Surrogate-model predictions

Task: estimate the ML-HSE06 result for the Be_Hf-Ni_Hf pair in monoclinic HfO2.
Answer: binding energy (positive if they attract) (Be_Hf(-2) + Ni_Hf(-1) → Be_Hf–Ni_Hf(-3)) 0.17 eV